## Mn₆H₈Cl₂VN₄ (P-1)
ML-r²SCAN+rVV10 results
log moment slope with log volume: 0.22

## V₇Fe₈MoAs₇O₄₅ (P-31c)
ML-r²SCAN+U results
log moment slope with log volume: 0.14

## Li4Ni3SnO8 (C2/m)
ML-r²SCAN+U results
log moment slope with log volume: 0.39

## CsEuS₂ (R-3m)
ML-r²SCAN+rVV10 results
log moment slope with log volume: 0.14

## Ca₃V₆ZnFe₈W₂ (R3m)
ML-DFT (r2SCAN) results
log moment slope with log volume: 1.92

## Ga₂Ni (C2/c)
ML-DFT (r2SCAN) results
log moment slope with log volume: 2.79

## RbGdZnSiGeTe6 (Cmcm)
ML-r²SCAN+rVV10 results
log moment slope with log volume: -0.09

## Sr₂CrPN₄ (P2/m)
ML-DFT (r2SCAN) results
log moment slope with log volume: 0.58

## La₅Si₃Ni₄AgMo (I4/mcm)
ML-DFT (r2SCAN) results
log moment slope with log volume: 3.74

## TiCoPt₂ (P4/mmm)
ML-DFT (r2SCAN) results
log moment slope with log volume: 1.57

## Ca₁₅Mg₈Mn₄In₃ (C2/m)
ML-DFT (r2SCAN) results
log moment slope with log volume: 0.30

## zircon-type yttrium orthovanadate
ML-DFT (r2SCAN) results
log moment slope with log volume: 0.27

## Gd3AlO6 (Cmc21)
ML-r²SCAN+U results
log moment slope with log volume: 0.01

## GdRhO₃ (Pm-3m)
ML-DFT (r2SCAN) results
log moment slope with log volume: 0.01

## RuCoC₂ (R-3m)
ML-DFT (r2SCAN) results
log moment slope with log volume: 5.98

## CuGe(NH₃)₂(OH)₆ (P-1)
ML-r²SCAN+rVV10 results
log moment slope with log volume: 0.01

## SnMoSbO6 (R3c)
ML-r²SCAN+U results
log moment slope with log volume: 0.12

## Hf2Fe4O9 (P1)
ML-r²SCAN+U results
log moment slope with log volume: 0.11

## CoNiP (F-43m)
ML-DFT (r2SCAN) results
log moment slope with log volume: 4.38

## NiAgPt2 (P4/mmm)
ML-DFT (r2SCAN) results
log moment slope with log volume: 0.57

## Na3Mo10O30 (C2/m)
ML-r²SCAN+U results
log moment slope with log volume: 0.28

## ScCoNi (Imma)
ML-DFT (r2SCAN) results
log moment slope with log volume: 1.48

## Zr₈Cr₃CuRu₄ (P2₁/m)
ML-DFT (r2SCAN) results
log moment slope with log volume: 1.61

## NdZr₅Cd₃Fe₁₁ (Fm-3m)
ML-DFT (r2SCAN) results
remark: 4f moments left out
log moment slope with log volume: 1.01